Approximate values from a learned model for possibly hypothetical materials (not simulated directly).

Task: estimate the ML-r²SCAN result for Rb4Cs4Po (I4/m, No. 87).
Answer: lowest plasmon frequency 2.3 eV

Q: What does ML-r²SCAN give for SnMoTiN (P-6m2, No. 187)?
A: The lowest plasmon frequency is 16.1 eV.

Q: What does ML-r²SCAN give for CuPt4Y2Si3 (P-4m2, No. 115)?
A: The lowest plasmon frequency is 17.2 eV.

Q: What does ML-r²SCAN give for Ru5Al4Ge (P4/mmm)?
A: The lowest plasmon frequency is 17.1 eV.

Task: estimate the ML-r²SCAN result for CaRhGa2 (Cmcm).
Answer: lowest plasmon frequency 13.7 eV

Q: What does ML-r²SCAN give for Rh2LaSb (Pnma, No. 62)?
A: The lowest plasmon frequency is 13.2 eV.

Task: estimate the ML-r²SCAN result for Ir4Y3Si4 (Immm, No. 71).
Answer: lowest plasmon frequency 18.6 eV

Q: What does ML-r²SCAN give for Al12LaY4 (Im-3m, No. 229)?
A: The lowest plasmon frequency is 14.2 eV.

Q: What does ML-r²SCAN give for ErLu2Fe9 (R-3m)?
A: The lowest plasmon frequency is 12.1 eV.

Q: What does ML-r²SCAN+rVV10 give for NbNiO5 (Cmcm)?
A: The lowest plasmon frequency is 3.7 eV.

Q: What does ML-r²SCAN give for Ca3Mg7Ag4 (C2/m)?
A: The lowest plasmon frequency is 9.4 eV.

Q: What does ML-r²SCAN give for VAgZr (C2/m, No. 12)?
A: The lowest plasmon frequency is 12.8 eV.

Q: What does ML-r²SCAN+rVV10 give for CaSnNiBa (Cmcm, No. 63)?
A: The lowest plasmon frequency is 10.5 eV.

Task: estimate the ML-r²SCAN result for PdYbGe2 (Immm, No. 71).
Answer: lowest plasmon frequency 15.5 eV

Task: estimate the ML-r²SCAN result for Mo12CuU3Zr2 (C2, No. 5).
Answer: lowest plasmon frequency 12.1 eV

Q: What does ML-r²SCAN give for Sr3Ge2Zn3 (Cmcm)?
A: The lowest plasmon frequency is 11.8 eV.

Q: What does ML-r²SCAN give for Pt2Ca3Ge4 (C2/m, No. 12)?
A: The lowest plasmon frequency is 14.4 eV.

Q: What does ML-r²SCAN give for GaCo3V2 (P6_3/mmc, No. 194)?
A: The lowest plasmon frequency is 17.9 eV.

Q: What does ML-r²SCAN give for HgZr3 (P4/mmm, No. 123)?
A: The lowest plasmon frequency is 14.4 eV.

Task: estimate the ML-r²SCAN result for NbVNiIr (P3).
Answer: lowest plasmon frequency 13.5 eV

Q: What does ML-r²SCAN give for HfZr9In2 (P63/mmc)?
A: The lowest plasmon frequency is 16.1 eV.

Task: estimate the ML-r²SCAN result for TiGdSr38O39 (Fm-3m, No. 225).
Answer: lowest plasmon frequency 1.3 eV

Q: What does ML-r²SCAN give for RhMnGa2 (Pmc21)?
A: The lowest plasmon frequency is 16.7 eV.

Task: estimate the ML-r²SCAN result for AlPd2Pr2 (C2/c, No. 15).
Answer: lowest plasmon frequency 12.1 eV